Neural-network predictions for possibly hypothetical materials (not simulated directly)

crystal & symmetry & case & theory & remark & result \\
\hline
Pnma SrZrO3(010) on P-42m AgIn5Se8(001) & - & - & ML-r2SCAN+rVV10 with HSE06 band edges & - & valence band offset of SrZrO3 with respect to AgIn5Se8 -0.5 eV \\
In2Mo3O12 & P21/c & - & ML-r²SCAN & - & me* 8 m₀ \\
amorphous Ge7Se33Te60 & - & - & ML-r2SCAN+rVV10 & a learned potential made the glass & volumetric mass density 5.2 g/cm³ \\
C24H18Cl4N2O8 & P-1 & - & ML-r²SCAN & - & ε(0) 4.4 \\
non-crystalline Se38Sb33Ge29 & - & - & ML-r2SCAN+rVV10 & a learned potential made the glass & elastic modulus 29 GPa \\
GaAs0.625P0.375/GaAs0.125P0.875 on GaP0.875Sb0.125(110) & - & - & ML-HSE06 + spin-orbit coupling & this method failed a lab check & valence band offset of GaAs0.625P0.375 with respect to GaAs0.125P0.875 0.3 eV \\
calcium iron molybdenum oxide (Ca4FeMoO8) & C2/m & - & ML-HSE06 & - & high-frequency dielectric constant 4.5 \\
KYF4 (potassium yttrium tetrafluoride) & P4/mmm & Cu at the Y position (Cu_Y) & ML-r2SCAN with HSE06 band edges & further charges may be stable & trap level Et − Ev (0/1-) 4.0 eV \\
BaSiLaGaMgO3 & P4/nmm & (0 0 1) face & ML-PBEsol & - & surface energy 0.7 J m-2 \\
LaY3O6 & C2 & - & ML-r²SCAN & - & ε(0) 14 \\
a-Ni32Fe25Co23Zr20 & - & - & ML-r²SCAN & a learned potential made the glass & volumetric mass density 8.1 g/cm³ \\
calcium molybdenum phosphide (CaMo2P3) & P-3m1 & (01-12) face & ML-r²SCAN & - & work function 4.0 eV \\
Cu(111)/polar orthorhombic hafnia-structured ZrO2(210) stack & - & - & ML-r2SCAN+rVV10 with HSE06 band edges & - & electron barrier height 2.1 eV \\
TlEuMo2O8 & P4/nnc & (201) surface & ML-r²SCAN & - & surface energy 0.4 J m-2 \\
a-Si0.6Sc0.4O1.8 on a 4H-SiC substrate & - & - & ML-r2SCAN with hybrid band edges & a learned potential made the glass; this method failed a lab check & electron barrier height 2.1 eV \\
amorphous Co85Zr9W6 & - & - & ML-r²SCAN & a learned potential made the glass & formation energy 0.1 eV per atom \\